All results below come from a machine-learned surrogate that estimates what the named method would give; none is a calculation or measurement. Some random noise has been added.

With ML-predicted r²SCAN, the work of separation (relaxed separated slabs minus the joined interface, per unit area, with the impurity on its preferred side) for Cu (111)/Ti2N (111) (anti-rutile type) with O at an areal density of 4.7 nm^-2 between film and substrate (remark: not checked against measurements) is 1.0 J/m².
The ML-predicted r²SCAN value of the separation energy per unit area (after relaxation, impurity kept on the side that minimizes the energy) for a film of In (101) on BaWO4 (001) (scheelite type) with 0.45 ML of H at the interface (remark: not checked against measurements) is about 0.27 J/m².
What does ML-predicted r²SCAN give for the separation energy per unit area (after relaxation, impurity kept on the side that minimizes the energy) of Ti (0001) in contact with Al-ended Ti2AlC (0001) (211 MAX type) across an interface containing N at a dose of 5.3e14 cm^-2 (remark: not checked against measurements)? about 3.06 J/m².
Evaluating the film-substrate work of separation (including relaxation, with the impurity remaining on the surface where it is more stable) for a film of Cr (110) on N-ended TaN (11-21) (ε-TaN structure) with Al impurities at 4.3e14 cm⁻² at the interface (remark: this method has passed no lab check, and failed one on pairs that react) with ML-predicted r2SCAN+rVV10 gives about 2.7 J/m².
The ML-predicted r2SCAN+rVV10 number for the impurity-modified work of separation of Ta (110)/HfO2 (-111) (baddeleyite structure) with a sheet density of 4.6e14 N atoms per cm² between film and substrate (remark: this method failed a lab check: a work of adhesion's change between two substrates) is about 1.5 J/m².
Note on an interface holding F impurities at 1.1e15 cm⁻² between Cr (110) and Pb-ended PbTiO3 (100) (tetragonal perovskite type) (remark: not checked against measurements): relaxed work of separation (impurity left on the energetically preferred surface) with ML-predicted r²SCAN is about 0.7 J/m².
For a system consisting of the AgMg (110)/CoSi2 (111) (fluorite type) stack with 6.6e14 atoms/cm² of H between the layers (remark: not checked against measurements), the ML-predicted r²SCAN relaxed separation work (lower of the values for leaving the impurity on the film or on the substrate) is 1.2 J/m².
